Surrogate-model predictions for materials that may not exist (not calculations).

ML-r2SCAN meta-GGA predicts that rhombohedral Cu₃Co₃ZnTi₂Mg₂ [R3̄m, No. 166] has a predicted band gap of 0.00 eV.
ML-r2SCAN meta-GGA predicts that triclinic Tl₂Sb₂O₉Cs₂ [P1̄, No. 2] has a predicted band gap of 1.51 eV.
ML-r2SCAN meta-GGA gives rhombohedral Ti₂Hf₁₈K₃Te₇ [R3m, No. 160] a predicted band gap of 0.00 eV.
ML-r2SCAN+rVV10 gives orthorhombic HgInRbTe₃ [Cmcm, No. 63] a predicted band gap of 0.44 eV.
ML-r2SCAN meta-GGA gives monoclinic SnRhZr₂ [C2/m, No. 12] a predicted band gap of 0.00 eV.
ML-r2SCAN meta-GGA gives monoclinic V₃Nb₂Si₂ [C2/m, No. 12] a predicted band gap of 0.00 eV.
ML-r2SCAN meta-GGA predicts that orthorhombic In₃ScK₂O₇ [Pna2₁, No. 33] has a predicted band gap of 2.49 eV.
ML-r2SCAN+rVV10 predicts that orthorhombic beryllium hydride [Ibam, No. 72] has a predicted band gap of 5.87 eV.
ML-r2SCAN meta-GGA gives rhombohedral AlCdPTe [R3m, No. 160] a predicted band gap of 0.95 eV.
ML-r2SCAN meta-GGA predicts that tetragonal Ir₂FeAlNbHf [I4̄m2, No. 119] has a predicted band gap of 0.00 eV.
ML-r2SCAN meta-GGA gives Y2TaW6 [C2/m] a predicted band gap of 0.00 eV.
ML-r2SCAN meta-GGA predicts that Ti2SiPt [Pmmn] has a predicted band gap of 0.00 eV.
ML-r2SCAN meta-GGA gives tetragonal CdTb₂Si₂ [P4/mbm, No. 127] (remark: 4f levels left out) a predicted band gap of 0.00 eV.
ML-r2SCAN+U predicts that CuZnIn2O5 [C2/c] has a predicted band gap of 1.33 eV.
ML-r2SCAN+rVV10 gives monoclinic AgCu₂U₂Rb₃Se₇ [C2/m, No. 12] a predicted band gap of 0.25 eV.
ML-r2SCAN meta-GGA gives Y5Si2Te5 [I4/mmm] a predicted band gap of 0.00 eV.